Surrogate-model predictions

## alpha-Al$_{2}$O$_{3}$, $\mathrm{O_{i}}$–$\mathrm{S_{O}}$ complex
ML-DFT-HSE06 results
binding energy (positive if they attract) (S_O(+2) + O_i(0) → S_O–O_i(+2)): 2.25 eV

## 4H-SiC, $\mathrm{Mn_{i}}$–$\mathrm{Li_{C}}$ complex
ML-predicted DFT-HSE06 results
binding energy (positive if they attract) (Li_C(0) + Mn_i(+2) → Li_C–Mn_i(+2)): 2.83 eV

## beta-Ga$_{2}$O$_{3}$, $\mathrm{O_{i}}$–$\mathrm{Cr_{i}}$ complex
estimated DFT-HSE06 results
binding energy (positive if they attract) (Cr_i(+2) + O_i(+1) → Cr_i–O_i(+3)): 0.19 eV

## ferroelectric orthorhombic HfO$_{2}$, $\mathrm{Sr_{Hf}}$–$\mathrm{Cu_{Hf}}$ complex
ML-predicted DFT-HSE06 results
remark: shallow levels aren't counted
transition level above valence band (-3/-4): 2.46 eV

## C54 TiSi$_{2}$ (Fddd), $\mathrm{v_{Ti}}$-mediated $\mathrm{Be_{Ti}}$ diffusion
ML-predicted DFT-r2SCAN results
migration barrier: 3.37 eV

## aluminum nitride (AlN), $\mathrm{C_{i}}$–$\mathrm{As_{N}}$ complex
ML-DFT-HSE06 results
binding energy (positive if they attract) (As_N(0) + C_i(+1) → As_N–C_i(+1)): 0.9 eV

## hafnium zirconium oxide (HfZrO$_{4}$) (Pc), $\mathrm{Ge_{Hf}}$–$\mathrm{B_{Zr}}$ complex, alloy in an ordered configuration
ML-predicted DFT-HSE06 results
binding energy (positive if they attract) (B_Zr(-1) + Ge_Hf(-2) → B_Zr–Ge_Hf(-3)): 0.39 eV

## zinc oxide (ZnO), $\mathrm{Li_{i}}$–$\mathrm{Te_{O}}$ complex
ML-estimated DFT-HSE06 results
remark: shallow levels aren't counted
transition level above valence band (+2/+1): 0.1 eV

## ceria (CeO2) (Fm-3m), Hf on Ce's site next to Nb on Ce's site
ML-DFT-HSE06 results
binding energy (positive if they attract) (Hf_Ce(0) + Nb_Ce(-1) → Hf_Ce–Nb_Ce(-1)): 0.19 eV

## Si, defect pair of a substitutional vanadium impurity and a substitutional Mg impurity
estimated DFT-HSE06 results
binding energy (positive if they attract) (Mg_Si(0) + vanadium_Si(+1) → Mg_Si–vanadium_Si(+1)): 1.18 eV

## h-BN (P63/mmc), La on B's site next to N on B's site
ML-estimated DFT-HSE06 results
binding energy (positive if they attract) (La_B(+1) + N_B(+1) → La_B–N_B(+2)): 1.35 eV